| Formula | Space group | Case | Method | Result |
|---|---|---|---|---|
| (4 0 -1)-oriented Sc7Zr5 surface | #8 | - | ML-RPBE | RPBE adsorption energy of C 0.0 eV |
| (0 0 1)-oriented strontium hydrogen selenite surface | #2 | - | an ML model of the study of adsorption in HSE06 (starting from r²SCAN's structures) | HSE06 adsorption energy of OH 2.4 eV |
| TiNi4C4 | I4/m | (001) surface | an ML model of the study of adsorption in HSE06 (starting from r²SCAN's structures) | H adsorption energy (HSE06) -0.5 eV |
| Y6NbVC4N4 | P63/mmc | (21-30) surface | ML-BEEF-vdW, on RPBE's structures | BEEF-vdW oxygen adsorption energy E_ads -2.3 eV |
| CsLaCdTe3 | Cmcm | (010) surface | an ML model of the study of adsorption in HSE06+D4 (starting from r²SCAN+rVV10's structures) | H adsorption energy (HSE06+D4) 1.7 eV |
| (11-20)-oriented Hf35TlSn3GeC28Ga10 surface | #146 | - | an ML model of the study of adsorption in HSE06 (starting from r²SCAN's structures) | S adsorption energy (HSE06) -2.7 eV |
| (0 0 1)-oriented TiGa3 surface | #139 | - | ML-RPBE | RPBE adsorption energy of O -0.6 eV |
| MgTi2N2 | P-3m1 | (10-11) surface | an ML model of the study of adsorption in HSE06 (starting from r²SCAN's structures) | HSE06 adsorption energy of COOH -2.6 eV |